According to ML-r2SCAN with HSE06's shift, amorphous Hf67Y19Zr14 oxide (remark: a learned potential made the glass; this method failed a lab check) has an estimated Tauc gap energy ET of 5.38 eV. According to ML-PBEsol, Cu4Pt3 intermetallic (I4/mmm) has an electron-phonon resistivity at 300 K of 4.26 μΩ-cm. According to ML-r2SCAN with HSE06's shift, amorphous Si0.55Al0.45O0.762N0.676 (remark: a learned potential made the glass; this method failed a lab check) has an estimated Tauc gap energy ET of 5.11 eV. At the ML-r2SCAN+rVV10 level, amorphous Si0.79Y0.21O0.3N1.063 (remark: a learned potential made the glass) shows a density of 3.53 g cm⁻³. At the ML-r2SCAN+rVV10 level, the Sb (01-12)–α-In2Se3 monolayer (tetrahedral In down) interface shows an unrelaxed W_sep of 0.28 J/m^2. At the ML-r2SCAN+rVV10 with HSE06 band edges level, TiSi2 (111) (Fddd) on a rhombohedral B6P (10-11) substrate (remark: this method failed a lab check) shows an n-type barrier height of 1.30 eV. At the ML-r2SCAN+rVV10 with HSE06 band edges level, orthorhombic RuSb2 (010) grown on orthorhombic K2S3 (100), coincidence cell 2 shows a ΔEv (RuSb2 relative to K2S3) of 0.63 eV. According to ML-HSE06, amorphous Si87Ti13 oxide (remark: a learned potential made the glass) has an estimated band gap including tail states of 5.35 eV. According to ML-r2SCAN+rVV10, Sn5Au2Sb (I4/mcm) has an estimated band gap of 0.00 eV. At the ML-HSE06 level, a (010)-oriented surface of Cu2GeTe3 (Cc) (from the bulk band edges) shows an E_vac − E_VBM of 4.95 eV. At the ML-r2SCAN+rVV10 with HSE06 band edges level, the W (100)–MoS2 monolayer interface (remark: this method failed a lab check) shows an n-type barrier height of 0.82 eV. At the ML-r2SCAN+U level, MgV2O6 (magnesium vanadium oxide) (P-1) shows an incompressibility of 79 GPa. At the ML-r2SCAN+rVV10 level, a (100)-oriented surface of C10H12BrNO3S (P2_1) shows an E_vac − E_VBM of 5.70 eV. According to ML-HSE06, the hydrogen self-interstitial (H(i)) in KBH4 (P4_2/nmc) (remark: further charges may be stable) has a transition level ε(+/0) measured from the VBM of 4.33 eV. According to ML-r2SCAN, Sm2CoGe2 (samarium cobalt germanide) (C2/m) has an incompressibility of 83 GPa. According to ML-r2SCAN on a learned potential's paths, niobium vacancy (V(Nb)) diffusion in Nb2CAs (P6_3/mmc) (path: the easiest) has a migration energy of 3.42 eV.